# Predictions of a model fitted to DFT for possibly hypothetical materials (not calculations)

chalcopyrite copper aluminum telluride, Au_Al defect by ML-HSE (remark: further charges may be stable) → transition level above valence band (0/-1) 0.21 eV
PrRu4Sb12 (Im-3), (310) surface by ML-r²SCAN → work function 4.43 eV
amorphous Y0.9Mg0.1O1.45 in contact with Ge by ML-r²SCAN with hybrid band edges (remark: a learned potential made the glass; this method failed a lab check) → electron barrier 2.49 eV
cubic TiW(111) [bcc (111)]/α-GaGeTe(0001) by ML-r²SCAN+rVV10 with HSE06 band edges (remark: this method failed a lab check) → electron barrier 0.71 eV
tetragonal niobyl phosphate by ML-r²SCAN → electronic permittivity by r2SCAN 3.81
NaAgCl4 (C2/c) by ML-r²SCAN+rVV10 → mean electron mass 2.47 electron masses
Ir(Ge4H8O2)F2·2H2O (P21/c), (001) surface by ML-r²SCAN+rVV10 → surface energy 0.16 J/m²
C13H12O2S2 (P2_1) by ML-r²SCAN+rVV10 → bulk modulus 11.3 GPa
AgNbO3/K0.5Ag0.5Ta0.75Sb0.25O3 on BaTi0.25Ge0.75O3(001) by an ML model of a dielectric-dependent hybrid + SOC (remark: this method failed a lab check) → electron barrier from the first layer into the second 0.82 eV
BiYS3 (R3c), yttrium diffusing interstitially, ion charge: 3, path: the easiest by ML-r²SCAN on a learned potential's paths → migration barrier 1.76 eV
C2/m Ni3Sn4(001) on F-43m GaP(100) by ML-r²SCAN+rVV10 (remark: this method failed a lab check) → work of separation 1.62 J/m²
Rb4O (Pmmn) by ML-r²SCAN → energy of formation -0.65 eV per atom